Task: estimate the ML-r²SCAN+rVV10 result for Y3RuSe (space group P2_1/m).
Answer: largest sphere-integrated spin magnetic moment 0.14 Bohr magnetons

Q: What does ML-r²SCAN give for Ti12V3Si2Au11 (space group P-3m1)?
A: The largest sphere-integrated spin magnetic moment is 1.47 Bohr magnetons.

Task: estimate the ML-r²SCAN result for Cd2GaCr3S8 (space group R-3m).
Answer: largest sphere-integrated spin magnetic moment 2.79 Bohr magnetons

Q: What does ML-r²SCAN+U give for MgMoF6 (space group R-3)?
A: The largest sphere-integrated spin magnetic moment is 1.15 Bohr magnetons.

Q: What does ML-r²SCAN give for NiMn2AsN2 (space group P2_1/m)?
A: The largest sphere-integrated spin magnetic moment is 2.81 Bohr magnetons.

Q: What does ML-r²SCAN give for ScFe (space group Pm-3m)?
A: The largest sphere-integrated spin magnetic moment is 2.66 Bohr magnetons.

Q: What does ML-r²SCAN give for Dy5NiPb3 (space group Ibca) (remark: 4f moments left out)?
A: The largest sphere-integrated spin magnetic moment is 0.27 Bohr magnetons.

Task: estimate the ML-r²SCAN+U result for Ag2CrCl4 (space group C2/m).
Answer: largest sphere-integrated spin magnetic moment 3.46 Bohr magnetons